# Estimates from a network trained on simulations for possibly hypothetical materials (not first-principles results)

We ran ML-DFT (r2SCAN) on Ni2Ga3 on top of AlGaAs2(110) and found that its interfacial energy is 1.16 J m⁻².
When pentatungsten trisilicide on top of silicon(100), with interfacial Mo is calculated with ML-DFT (r2SCAN), the interfacial energy is 1.31 J m⁻².